Machine-learning estimates, not calculations

Task: estimate the surrogate HSE06 result for Ga on the Ge sublattice with one Sb atom in place of a host Ge atom as its nearest neighbour in germanium.
Answer: stabilization energy of the pair in Ga_Ge(-1) + Sb_Ge(+1) → Ga_Ge–Sb_Ge(0) 0.44 eV